Estimated by a model fitted to DFT

When VH$_{2}$ (110) (Fm$\bar{3}$m) on a CoPt (001) (P4/mmm) substrate is calculated with ML-r2SCAN+rVV10, the W$_{sep}$ is 4 J/m^2.

When LaGaO$_{3}$ (001) (Pnma) on a CsH (110) (Fm$\bar{3}$m) substrate is calculated with ML-r2SCAN+rVV10, the W$_{sep}$ is 0.7 J/m^2.

We ran ML-r2SCAN+rVV10 on PtSn (10$\bar{1}$0) (P6$_{3}$/mmc) on a CdS (100) (F$\bar{4}$3m) substrate (remark: this method failed a lab check: work of separation) and found that its W$_{sep}$ is 1.1 J/m^2.

When YZn (110) (Pm$\bar{3}$m) on a RbNdS$_{2}$ (10$\bar{1}$4) (R$\bar{3}$m) substrate is calculated with ML-r2SCAN+rVV10 (remark: this method failed a lab check: work of separation), the W$_{sep}$ is 0.9 J/m^2.

When P63/m Nb3Te4(10-10) on R-3m Sb(01-15) is calculated with ML-r2SCAN+rVV10, the W$_{sep}$ is 0.7 J/m^2.

When P-3m1 Ag2F(10-10) on R-3c LaCuO3(10-14) is calculated with ML-r2SCAN+rVV10, the W$_{sep}$ is 1.3 J/m^2.

When Mo$_{3}$Ga (110) (Pm$\bar{3}$n) on an Ir$_{3}$Ge$_{7}$ (110) (Im$\bar{3}$m) substrate is calculated with ML-r2SCAN+rVV10, the W$_{sep}$ is 4.1 J/m^2.

When Pm-3m ScRh3(100) on I-42d AgGaS2(101) is calculated with ML-r2SCAN+rVV10 (remark: this method failed a lab check: work of separation), the W$_{sep}$ is 2.4 J/m^2.

We ran ML-r2SCAN+rVV10 on CuAu (001) (P4/mmm) on a BiOCl (001) (P4/nmm) substrate (remark: this method failed a lab check: work of separation) and found that its W$_{sep}$ is 0.7 J/m^2.

When Cu$_{3}$Au (110) (Pm$\bar{3}$m) on a Ta$_{2}$C (0001) (P$\bar{3}$m1) substrate is calculated with ML-r2SCAN+rVV10, the W$_{sep}$ is 4 J/m^2.

When Co (111) (Fm$\bar{3}$m) on a SrNiF$_{6}$ (11$\bar{2}$0) (R$\bar{3}$m) substrate is calculated with ML-r2SCAN+rVV10 (remark: this method failed a lab check: work of separation), the W$_{sep}$ is 2.1 J/m^2.

When AuSn$_{4}$ (001) (Ccce) on an IrO$_{2}$ (100) (P4$_{2}$/mnm) substrate is calculated with ML-r2SCAN+rVV10, the W$_{sep}$ is 2 J/m^2.

When Zr$_{3}$Si (110) (P4$_{2}$/n) on a GaN (11$\bar{2}$0) (P6$_{3}$mc) substrate is calculated with ML-r2SCAN+rVV10 (remark: this method failed a lab check: work of separation), the W$_{sep}$ is 3.5 J/m^2.

When Pt3Sn(111) on HfO2(210) (polar orthorhombic hafnia structure) is calculated with ML-r2SCAN+rVV10 (remark: this method failed a lab check: a work of adhesion's change between two substrates), the W$_{sep}$ is 1.3 J/m^2.

We ran ML-r2SCAN+rVV10 on Sr$_{4}$P$_{2}$O (001) (I4/mmm) on a Si (111) (Fd$\bar{3}$m) substrate and found that its W$_{sep}$ is 1.3 J/m^2.

When MgAg (110) (Pm$\bar{3}$m) on a HfTe$_{2}$ (0001) (P$\bar{3}$m1) substrate is calculated with ML-r2SCAN+rVV10, the W$_{sep}$ is 0.8 J/m^2.